Calculated results with some random noise added

Crystal	Space group	System	Functional	Remark	Result
ZrO2	P21/c	Cl migration by the vacancy mechanism, monoclinic, on O's site, paired with a vacancy of O, charge +1	approximate DFT (r2SCAN)	At the highest saddle the closed shell isn't the lowest electronic state	E_mig within the (1 0 0) plane 2.2 eV
SiGe	F-43m	F migration by the interstitial mechanism, ordered zinc-blende, charge -1	approximate DFT (r2SCAN)	-	barrier to long-range migration in three dimensions 0.98 eV
zinc-blende ZnS	-	interstitial platinum diffusion, net charge 0	approximate hybrid DFT (HSE06)	-	barrier to long-range migration in three dimensions 1.72 eV
bixbyite indium oxide	-	diffusion of indium-site lanthanum via indium vacancies, triply negative	approximate DFT (r2SCAN)	-	barrier to long-range migration in three dimensions 2.6 eV
diamond-cubic germanium	-	interstitial tin diffusion, net charge 0	approximate hybrid DFT (HSE06)	The lowest form's or the saddle's largest moves, in the smaller cell and then in HSE06, add up to over 0.8 Å, so HSE06's value is less sure	barrier to long-range migration in three dimensions 0.79 eV
bulk 2H-tungsten disulfide	-	interstitial germanium diffusion, net charge 0	approximate DFT (r2SCAN)	r2SCAN's barrier changed by -0.12 eV from the smaller supercell to the larger, so it may not be converged in the cell's size	E_mig within the (0 0 1) plane 0.17 eV
polar orthorhombic hafnium oxide	-	diffusion of hafnium-site niobium via hafnium vacancies, triply negative	approximate DFT (r2SCAN)	The r2SCAN search in the smaller supercell gave a path whose top lies 0.3 eV above this path's highest saddle in that same cell	migration barrier height along [0 0 1] 2.14 eV
zinc-blende boron arsenide	-	interstitial germanium diffusion, doubly positive	approximate DFT (r2SCAN)	In r2SCAN a form with the displaced host atom further from the guest, or the host further rearranged, lies up to 0.7 eV below the lowest compact form	barrier to long-range migration in three dimensions 2.14 eV
Y2O3	Ia-3	As migration by the interstitial mechanism, bixbyite, charge -1	approximate DFT (r2SCAN)	-	barrier to long-range migration in three dimensions 1.08 eV
TiSi2	Fddd	Zn migration by the vacancy mechanism, C54, on Ti's site, paired with a vacancy of Ti	approximate DFT (r2SCAN)	-	migration barrier height along [1 0 -1] 3.56 eV
zinc-blende indium phosphide	-	interstitial argon diffusion, net charge 0	approximate DFT (r2SCAN)	-	barrier to long-range migration in three dimensions 1.22 eV
hexagonal lanthanum oxide	-	interstitial hydrogen diffusion, singly positive	approximate DFT (r2SCAN)	-	E_mig within the (0 0 1) plane 0.13 eV
LaAlO3	R-3c	Cl migration by the interstitial mechanism, rhombohedral, charge +1	approximate DFT (r2SCAN)	-	barrier to long-range migration in three dimensions 2.49 eV
wurtzite aluminum nitride	-	interstitial gallium diffusion, singly positive	approximate DFT (r2SCAN)	-	E_mig within the (0 0 1) plane 0.08 eV
garnet YAG	-	interstitial palladium diffusion, doubly positive	approximate DFT (r2SCAN)	-	barrier to long-range migration in three dimensions 0.61 eV
HfZrO4	Pc	Ti migration by the interstitial mechanism, ordered ferroelectric, charge +4	approximate DFT (r2SCAN)	The lowest form's or the saddle's largest moves, in the smaller cell and then in HSE06, add up to over 0.8 Å, so HSE06's value is less sure	migration barrier height along [1 0 0] 2.48 eV
zinc-blende gallium phosphide	-	interstitial germanium diffusion, net charge 0	approximate hybrid DFT (HSE06)	-	barrier to long-range migration in three dimensions 1.16 eV
ordered zinc-blende In0.5Ga0.5As	-	interstitial aluminum diffusion, triply positive	approximate hybrid DFT (HSE06)	-	E_mig within the (0 0 1) plane 1.33 eV
fcc copper	-	diffusion of copper-site aluminum via copper vacancies	approximate DFT (r2SCAN)	-	barrier to long-range migration in three dimensions 0.69 eV
ZnO	P63mc	Cd migration by the vacancy mechanism, wurtzite, on Zn's site, paired with a vacancy of Zn, charge -2	approximate DFT (r2SCAN)	-	barrier to long-range migration in three dimensions 1.26 eV
zircon-type ZrSiO4	-	interstitial titanium diffusion, net charge +4	approximate hybrid DFT (HSE06)	In r2SCAN a form with the displaced host atom further from the guest, or the host further rearranged, lies up to 0.6 eV below the lowest compact form	migration barrier height along [0 0 1] 0.42 eV
rock-salt magnesium oxide	-	interstitial zirconium diffusion, net charge +4	approximate hybrid DFT (HSE06)	1 of the search's elastic bands or relaxations gave no result, which could hide a lower path; r2SCAN's barrier changed by -0.43 eV from the smaller supercell to the larger, so it may not be converged in the cell's size	barrier to long-range migration in three dimensions 3.66 eV
α-quartz silica	-	interstitial aluminum diffusion, singly positive	approximate hybrid DFT (HSE06)	-	migration barrier height along [0 0 1] 1.26 eV
β-gallium oxide	-	diffusion of oxygen-site fluorine via oxygen vacancies, triply positive	approximate DFT (r2SCAN)	The guest and the vacancy have formal charges of one sign, so they may repel, and be kept together only by the definition	migration barrier height along [0 1 0] 1.48 eV
TiO2	I41/amd	Al migration by the interstitial mechanism, anatase, charge +3	approximate DFT (r2SCAN)	-	barrier to long-range migration in three dimensions 0.74 eV
fcc rhodium	-	diffusion of rhodium-site zirconium via rhodium vacancies	approximate DFT (r2SCAN)	-	barrier to long-range migration in three dimensions 2.36 eV
orthorhombic yttrium fluoride	-	interstitial iron diffusion, triply positive, unpaired electrons: 5	approximate hybrid DFT (HSE06)	-	migration barrier height along [0 1 0] 1.71 eV
HfSiO4	I41/amd	Ga migration by the interstitial mechanism, zircon-type, charge +3	approximate DFT (r2SCAN)	-	migration barrier height along [0 0 1] 0.51 eV
GeO2	P42/mnm	La migration by the interstitial mechanism, rutile, charge +3	approximate DFT (r2SCAN)	r2SCAN's barrier changed by -0.31 eV from the smaller supercell to the larger, so it may not be converged in the cell's size; In r2SCAN a form with the displaced host atom further from the guest, or the host further rearranged, lies up to 0.1 eV below the lowest compact form	barrier to long-range migration in three dimensions 2.32 eV
GaN	P63mc	B migration by the interstitial mechanism, wurtzite, charge +1	approximate DFT (r2SCAN)	-	E_mig within the (0 0 1) plane 1.23 eV
zinc-blende boron nitride	-	interstitial phosphorus diffusion, singly positive	approximate DFT (r2SCAN)	At the highest saddle the closed shell isn't the lowest electronic state	barrier to long-range migration in three dimensions 3.97 eV
tetragonal strontium titanate	-	interstitial silver diffusion, doubly positive, unpaired electrons: 1	approximate hybrid DFT (HSE06)	-	barrier to long-range migration in three dimensions 2.15 eV